Learned estimates of DFT results for materials that may not exist (not calculations).

compound	space group	method	result
TbCrO3	Pnma	ML-r²SCAN+U shifted to the HSE06 gap	refractive index at 589 nm for light polarized along c 2.2
Ba<sub>3</sub>TeO<sub>6</sub>	R-3	ML-r2SCAN	valence-band hole effective mass within the ab plane 5 m0